About these data: all values are estimated by a machine-learned model of the named method and are neither calculated nor measured. Some random noise has been added.

The total cluster binding energy obtained with ML-estimated HSE06 for a single CS3V defect in Ge (remark: all defects neutral) is 7.2 eV.
The value we adopt for the ML-estimated HSE06 defect binding energy (pair and separate parts all uncharged, positive means bound) of the S_i defect and Ga substituting for Ge in adjacent positions in the SiGe, ordered as zinc blende (the real alloy is random) lattice is 0.7 eV.
The relaxed separation energy per unit area for an overlayer of Au(001) on rutile-type IrO2(100) with Cl impurities at 1.1e15 cm⁻² at the buried interface (remark: this method has passed no lab check, and failed one on pairs that react), according to ML-estimated r2SCAN+rVV10, is 2.0 J/m2.
The table lists the ML-estimated r2SCAN segregation energy per dopant atom for an interface between Ru2Si and SiGe(110) containing In on a host lattice site (remark: an idealized interface) as -1.0 eV.
The table lists the ML-estimated HSE06 pair stabilization energy (energy saved by combining two neutral defects into a neutral complex) for rhombohedral LaAlO3 with one vanadium atom in place of a host Al atom sitting right next to the Br-on-O substitution as 0.0 eV.
